Values estimated by a neural network (not simulated directly)

ML-HSE06 predicts that N on Ge's site in Ag4HgGe2S7 (Cc) (remark: further charges may be stable) has an E(0/-) - E_VBM of 0.93 eV.
ML-r²SCAN with HSE06 band edges gives Si on the P site (SiP) in GaSi6P (R3m) (remark: further charges may be stable) an E(0/-) - E_VBM of 0.06 eV.